Machine-learning estimates, not calculations

Within ML-predicted r²SCAN+rVV10, the cubic Pd3Sn (111)/cubic CoAl (100) interface is found to have an ideal work of separation (W_sep) of 3.89 J/m².
Fm-3m RbBr(100) on Fm-3m MgO(100) was studied in ML-predicted r²SCAN+rVV10, where its ideal work of separation (W_sep) equals 0.26 J/m².
the cubic LiH (100)/tetragonal LaSF (001) interface was studied in ML-predicted r²SCAN+rVV10, where its ideal work of separation (W_sep) equals 0.33 J/m².
P-6m2 TaN(11-20) on R-3m PtCoO2(0001) was studied in ML-predicted r²SCAN+rVV10, where its ideal work of separation (W_sep) equals 5.86 J/m².